Surrogate-model predictions

With ML-r2SCAN+rVV10, we obtain for hexagonal Zr2InN(0001) deposited on cubic PbSe(111) (remark: this method failed a lab check: work of separation) a W_sep of 1.9 J/m^2. With ML-r2SCAN+rVV10, we obtain for Ni(111) on top of Ca-terminated CaTiO3(010) (remark: this method failed a lab check: a work of adhesion's change between two substrates) a W_sep of 1.2 J/m^2. Calculations on P63/mmc Tl(0001) on I4/mmm Pr2O2Te(101) with ML-r2SCAN+rVV10 (remark: this method failed a lab check: work of separation) yield a W_sep of 0.6 J/m^2. Calculations on cubic YPt2(100) deposited on tetragonal Ag2ZnSnS4(001) with ML-r2SCAN+rVV10 (remark: this method failed a lab check: work of separation) yield a W_sep of 2.2 J/m^2. Calculations on tetragonal TaRu(110) deposited on hexagonal CuI(10-10) with ML-r2SCAN+rVV10 (remark: this method failed a lab check: work of separation) yield a W_sep of 2.1 J/m^2. Calculations on tetragonal MgF2(100) deposited on tetragonal CuInTe2(110) with ML-r2SCAN+rVV10 yield a W_sep of 0.3 J/m^2. With ML-r2SCAN+rVV10, we obtain for monoclinic AlNbO4(20-1) deposited on orthorhombic TlF3(010) a W_sep of 0.9 J/m^2. Calculations on tetragonal Ba2Nb5O9(001) deposited on tetragonal YPO4(110) with ML-r2SCAN+rVV10 (remark: this method failed a lab check: work of separation) yield a W_sep of 0.9 J/m^2.